Surrogate-model predictions

At the ML-predicted HSE06 level, the Si_Hf-F_i complex in polar orthorhombic HfO2 in Pca21 (remark: shallow levels aren't counted) shows a position of the 0/-1 level above the VBM of 1.35 eV.